Estimates, from a fitted model

For each compound: ML-estimated enthalpy of formation [eV/atom]; ML-estimated volume per atom [Å³]
MnCuO$_3$: -1.42 9.87
SbTeBr: -0.33 31.8
Li$_2$S$_5$MoO$_{19}$: -1.59 13.23
Fe$_3$Rb$_5$SeCl$_{18}$: -1.44 27.5
Eu$_4$I$_2$Br$_9$: -2.01 32.3
K3Ba2Zn5F17: -3.10 14.15
Au$_8$S: 0.06 17.43
GdPt5: -0.58 17.63